Calculated results with some random noise added

With approximate HSE06, we obtain for Sr replacing a Hf atom beside a Sr atom occupying a Hf site in monoclinic HfO2 (remark: the host may rearrange around Sr_Hf–Sr_Hf(0); the host may rearrange around Sr_Hf(0)) a E_B (neutral) of 1.41 eV.